Estimates for ideal, clean interfaces

ML-r2SCAN+rVV10 run on cubic PrB₆(111)/tetragonal BaNb₄O₆(001) interface finished: work of separation = 1.15 J m⁻²
ML-r2SCAN+rVV10 run on P63/mmc Zr(10-10) on Fm-3m HfC(100) finished: work of separation = 3.29 J m⁻²
ML-r2SCAN+rVV10 run on hexagonal MoP(101̄1)/SiO₂(101) (I4̄2d) interface (remark: this method failed a lab check: work of separation) finished: work of separation = 2.17 J m⁻²
ML-r2SCAN+rVV10 run on tetragonal BaNb₇O₉(001)/cubic PbSe(110) interface (remark: this method failed a lab check: work of separation) finished: work of separation = 0.82 J m⁻²